Compound, Theory, Remark, Ideal work of separation [J/m2]
bilayer VFeTe4, ML-r2SCAN+rVV10, this method failed a lab check, 0.370
double-layer V2CS2, ML-r2SCAN+rVV10, this method failed a lab check, 0.401
double-layer Li2Pt(OH)6, ML-r2SCAN+rVV10, this method failed a lab check, 0.720
double-layer SnCPH3Ge3, ML-r2SCAN+rVV10, this method failed a lab check, 0.301
double-layer LuTeBr, ML-r2SCAN+rVV10, this method failed a lab check, 0.225
bilayer NbNi2Te2, ML-r2SCAN+rVV10, this method failed a lab check, 0.376
double-layer ScOBr, ML-r2SCAN+rVV10, this method failed a lab check, 0.213
double-layer TiNbSe4, ML-r2SCAN+rVV10, this method failed a lab check, 0.356